Estimates, from a fitted model

For each compound: ML-estimated v_T [m/s]; ML-estimated bulk modulus [GPa]; ML-estimated room-temperature thermal conductivity [W/(cm K)]
AgCdInSe3 1539 47.2 0.0081
Ag2S0.94Se0.06 1134 60 0.00287
Al5O12Pr3 4272 173 0.077
Ti3InCN 4336 187 0.168
CdGa2GeAs4 2584 71 0.062
CsLi2Tb2InSe6 1934 33.3 0.0091
SmW2 2029 155 0.172
Li2CuSb 2636 52 0.0313
Sc3N2 4534 149 0.340
cubic Rh3Co (Pm-3n) 3329 245 0.82
HfSbIr 2361 170 0.075
Sr6Ba3MgGeSi4 2277 32.8 0.0070
Zn0.74Fe0.162Ga0.018Mg0.08Al1.99O4 4808 212 0.077
Rb8Zn15.25Cu2.75Sb28 1889 38.0 0.0143
phosphorus(V) chloride (PCl5) 1519 7.5 0.0123
Sc3AlC2 5058 122 0.192
CuNdSeO 2263 87 0.0222
Mg2Si0.7584Ge0.0316Sn0.2P0.01 4274 52 0.0360
Mg2SiNi2O6 4350 153 0.0500